Estimates for ideal, clean interfaces

surrogate r²SCAN+rVV10 predicts that LaRh(001) [Cmcm] deposited on BN(110) [F-43m] (remark: this method failed a lab check: work of separation) has an interface separation energy of 1.6 J/m2.
surrogate r²SCAN+rVV10 gives TaB(001) [Cmcm] deposited on SrZnO₂(001) [Pnma] (remark: this method failed a lab check: work of separation) an interface separation energy of 2.7 J/m2.
surrogate r²SCAN+rVV10 predicts that MoB₂(10-14) [R-3m] deposited on CuAu₃(110) [Pm-3m] has an interface separation energy of 2.7 J/m2.
surrogate r²SCAN+rVV10 gives FeNi₃(111) [Pm-3m] deposited on Nb₂GaC(0001) [P6₃/mmc] an interface separation energy of 5.2 J/m2.
surrogate r²SCAN+rVV10 predicts that Aem2 Ta3S2(010) on P3121 GeO2(10-10) (remark: this method failed a lab check: work of separation) has an interface separation energy of 0.8 J/m2.
surrogate r²SCAN+rVV10 gives Sr(111) on La2SiO5(100) (X1 oxyorthosilicate structure) (remark: this method failed a lab check: a work of adhesion's change between two substrates) a work of interfacial separation per unit area of 0.8 J/m2.
surrogate r²SCAN+rVV10 gives Rb₂PtS₂(013) [Immm] deposited on TaON(11-1) [P2₁/c] an interface separation energy of 1.1 J/m2.
surrogate r²SCAN+rVV10 predicts that I-43d Y2C3(110) on Im-3m Fe(110) has an interface separation energy of 2.3 J/m2.
surrogate r²SCAN+rVV10 predicts that I4/mcm Co2B(110) on Im-3m Ta(110) has an interface separation energy of 5.2 J/m2.
surrogate r²SCAN+rVV10 gives I-42m NiSi3P4(100) on I-42m Zr3GeO8(001) an interface separation energy of 1 J/m2.
surrogate r²SCAN+rVV10 predicts that P-3m1 Sc2C(0001) on Pm-3m LaZn(110) has an interface separation energy of 2 J/m2.
surrogate r²SCAN+rVV10 predicts that HfSe₂(0001) [P-3m1] deposited on ZnPdF₆(0001) [R-3] has an interface separation energy of 0.3 J/m2.
surrogate r²SCAN+rVV10 gives TiSb₂(101) [I4/mcm] deposited on HfGe₂(010) [Cmcm] an interface separation energy of 1.9 J/m2.
surrogate r²SCAN+rVV10 predicts that FeNi₃(100) [Pm-3m] deposited on ZrSi₂(021) [Cmcm] has an interface separation energy of 4.2 J/m2.
surrogate r²SCAN+rVV10 gives Pd(001)/Ti-ended Ti₂AlC(0001) (remark: this method has passed no lab check, and failed one on pairs that react) a work of interfacial separation per unit area of 5.8 J/m2.
surrogate r²SCAN+rVV10 gives MoO₂(101) [P4₂/mnm] deposited on Te₂O₅(001) [P2₁] (remark: this method failed a lab check: work of separation) an interface separation energy of 1.7 J/m2.
surrogate r²SCAN+rVV10 gives Fm-3m Ni(100) on P4/nmm LaCuOS(001) (remark: this method failed a lab check: work of separation) an interface separation energy of 2.5 J/m2.
surrogate r²SCAN+rVV10 predicts that Al₃Sc(111)/RuSi(110) (remark: this method has passed no lab check, and failed one on pairs that react) has a work of interfacial separation per unit area of 3 J/m2.
surrogate r²SCAN+rVV10 gives Cu(111)/SrHfO₃(001) (remark: this method failed a lab check: a work of adhesion's change between two substrates) a work of interfacial separation per unit area of 1.2 J/m2.
surrogate r²SCAN+rVV10 gives Ag(110) [Fm-3m] deposited on CuInS₂(101) [I-42d] (remark: this method failed a lab check: work of separation) an interface separation energy of 1.3 J/m2.
surrogate r²SCAN+rVV10 gives ZnO(11-20) [P6₃mc] deposited on Na₂O(110) [Fm-3m] an interface separation energy of 1.1 J/m2.
surrogate r²SCAN+rVV10 predicts that Zr₅Si₃(10-10) [P6₃/mcm] deposited on MgAg(100) [Pm-3m] has an interface separation energy of 2.8 J/m2.
surrogate r²SCAN+rVV10 predicts that TiSe₂(0001) [P-3m1] deposited on Ti₂C(111) [Fd-3m] has an interface separation energy of 3.2 J/m2.
surrogate r²SCAN+rVV10 predicts that Bi₂Se₃(0001) [R-3m] deposited on BaSiF₆(11-20) [R-3m] has an interface separation energy of 0.2 J/m2.